Output of a DFT surrogate (not simulated directly):

[ML-r2SCAN+rVV10] amorphous Sb75Zr25 oxide (remark: a learned potential made the glass): Young's modulus of elasticity = 87 GPa
[ML-r²SCAN] LaCu2 deposited on InAs(001): specific interfacial energy = -1.32 J/m2
[ML-r²SCAN] Ta4Rh3Ir2 in I4/mmm, (001) surface: WF = 4.65 eV
[ML-DD-RSH-CAM] TlBSe3 in Cc, Se on B's site (remark: further charges may be stable): (0/+1) defect level above the top of the valence band = 0.68 eV
[ML-PBEsol] V4MoSe4 in I4/m, #87, (120) surface: surface energy γ = 0.75 J/m2
[ML-r²SCAN] Mo6W5Ta in Immm, #71: modulus of elasticity in shear = 140 GPa
[an ML model of the study of a defect (r2SCAN+rVV10, against HSE06's band edges)] CuAg2KTe2 in C2/m, #12, Cu antisite on the K site (remark: further charges may be stable): defect formation energy for a midgap Fermi level, minimized over the allowed atomic chemical potentials = 1.08 eV
[ML-r²SCAN] ZnSiP2 in Pna2_1, #33, (201) surface: surface energy γ = 0.93 J/m2
[ML-r²SCAN] Sc15CuO24 in P1, #1: predicted bandgap = 1.09 eV
[ML-HSE06 with spin–orbit coupling] InxGa1−xAs (x = 0.75)/AlAs1−xPx (x = 0.75) heterojunction, (001) orientation, at the in-plane lattice constant of Al0.4375Ga0.5625As (remark: this method failed a lab check): Ev(In0.75Ga0.25As) - Ev(AlAs0.25P0.75) = 1.04 eV
[ML-RPBE] IrPd7P2Sn6 in P-3m1, #164, (10-10) surface: energy of adsorption of CH3 (GGA-RPBE) = 0.66 eV
[ML-r²SCAN] Pd with Hf in solid solution (400 K): free energy of grain boundary segregation = -0.06 eV
[ML-r2SCAN+rVV10 with HSE06 band edges] Mg(0001)/SiO2(110) (rutile structure): n-type Schottky barrier height = 2.87 eV
[ML-r2SCAN+rVV10 with HSE06 band edges] SnSe monolayer on a TiS2 electrode (remark: this method failed a lab check): n-type Schottky barrier height = 1.56 eV
[ML-HSE06 with spin–orbit coupling] InxGa1−xAs (x = 0.3125)/AlxGa1−xSb (x = 0.125) heterojunction, (001) orientation, at the in-plane lattice constant of GaAs (remark: this method failed a lab check): Ev(In0.3125Ga0.6875As) - Ev(Al0.125Ga0.875Sb) = -0.95 eV
[ML-r²SCAN] Cu3LaTe3 in R-3, #148: electron band mass = 0.73 mₑ